Rough figures, taken from calculations and perturbed at random.

The approximate r2SCAN (VASP, relaxed) functional places the electron Schottky barrier shift ΔφBn for In for Ge in plane 2 (site 3, with 1 Ge and 3 Si as neighbours) at a contact of amorphous Ti0.33(Si,Ge)0.67 on Si0.5Ge0.5, sample 3 at about 0.3 eV.
With exchange and correlation described by approximate r2SCAN (Ansatz, on VASP's structure, k points: 4), the electron Schottky barrier shift ΔφBn for As for Si in plane 2 (site 2, with 1 Co and 4 Si as neighbours) at a contact of amorphous Co0.50Si0.50 on Si, sample 1 is -0.1 eV.
For a system consisting of S substituting for Si in plane 1 (site 1, 4 Si neighbors) at the a-Ti₀.₅₀Si₀.₅₀/Si interface, sample 20, the approximate r2SCAN (VASP, unrelaxed) electron Schottky barrier shift ΔφBn is -0.49 eV.
The approximate r2SCAN (VASP, relaxed) functional places the electron Schottky barrier shift ΔφBn for As-doped a-Ti₀.₅₀Si₀.₅₀/Si contact sample 14 (dopant on Si site 3, layer 1, coordination: 4 Ti + 2 Si) at about 0.15 eV.
As for P for Si in the film (site 8, with 7 Ti and 1 Si as neighbours) at a contact of amorphous Ti0.50Si0.50 on Si, sample 1, the electron Schottky barrier shift ΔφBn with approximate HSE06 + spin-orbit coupling comes out at 0.2 eV.
In the approximate HSE06 (VASP, unrelaxed) description of substitutional S on Si site 4 (4 Si neighbours) in plane 5 of the a-Ti₀.₅₀(Si,Ge)0.50/Si₀.₅Ge₀.₅ interface (wide sample 5), the electron Schottky barrier shift ΔφBn is about -0.63 eV.
The electron Schottky barrier shift ΔφBn obtained with approximate r2SCAN (VASP, relaxed, force limit: 0.01) for As substituting for Si in plane 3 (site 3, 4 Si neighbors) at the a-Co₀.₅₀Si₀.₅₀/Si interface, sample 2 is -0.56 eV.
We report the approximate HSE06 + spin-orbit coupling electron Schottky barrier shift ΔφBn for C for Ge in plane 2 (site 2, with 2 Ge and 2 Si as neighbours) at a contact of amorphous Ti0.62(Si,Ge)0.38 on Si0.5Ge0.5, sample 1 as about 0.0 eV.
In the approximate r2SCAN (VASP, unrelaxed, k points: 3) description of substitutional P on Si site 3 (4 Si neighbours) in plane 5 of the a-Ti₀.₅₀(Si,Ge)0.50/Si₀.₅Ge₀.₅ interface (wide sample 4), the electron Schottky barrier shift ΔφBn is -0.20 eV.
The predicted electron Schottky barrier shift ΔφBn for P for Si in the film (site 1, with 4 Ti and 1 Si as neighbours) at a contact of amorphous Ti0.50Si0.50 on Si, sample 1, using approximate HSE06 + spin-orbit coupling, is about 0.2 eV.
Note that the approximate r2SCAN (VASP, relaxed) electron Schottky barrier shift ΔφBn for the Se-for-Si substitution in layer 2 of wide a-Ti₀.₅₀(Si,Ge)0.50/Si₀.₅Ge₀.₅ interface sample 4 (site 1, NN: 2 Ge + 2 Si) is -0.03 eV.
The predicted electron Schottky barrier shift ΔφBn for Si₀.₅Ge₀.₅ contacted by an amorphous Ti₀.₅₀(Si,Ge)0.50 film incorporating phosphorus on silicon site 3 (adjacent to 3 Ti, 1 Ge and 2 Si, sample 17), using approximate r2SCAN (VASP, unrelaxed), is about -0.1 eV.
System: As substituting for Si in atomic plane 3 of the interface between amorphous Ti₀.₅₀(Si,Ge)0.50 and Si₀.₅Ge₀.₅ (site 1, coordinated by 3 Ge and 1 Si, sample 7); functional: approximate r2SCAN (VASP, relaxed); electron Schottky barrier shift ΔφBn: about -0.81 eV.
The approximate r2SCAN (VASP, relaxed) electron Schottky barrier shift ΔφBn for P substituting for Si in plane 5 (site 1, 4 Si neighbors) at the a-Ti₀.₃₃Si₀.₆₇/Si interface, sample 1 is about -1.13 eV.
The approximate r2SCAN (VASP, relaxed) data give the electron Schottky barrier shift ΔφBn for the Al-doped a-Ti₀.₃₃(Si,Ge)0.67/Si₀.₅Ge₀.₅ contact (sample 4, dopant on Ge site 4 in plane 3, next to 1 Ti, 1 Ge and 3 Si) as about 0.45 eV.
Modelling the As-doped a-Ti₀.₅₀Si₀.₅₀/Si contact (sample 4, dopant on Si site 5 in the film, coordination 7 Ti + 1 Si) with approximate HSE06 (Ansatz, unrelaxed), one finds that the electron Schottky barrier shift ΔφBn is -0.1 eV.
If you need the electron Schottky barrier shift ΔφBn for As-doped a-Mo₀.₃₃Si₀.₆₇/Si contact sample 1 (dopant on Si site 2, layer 1, coordination: 2 Mo + 3 Si), approximate r2SCAN (VASP, unrelaxed) gives about -0.10 eV.
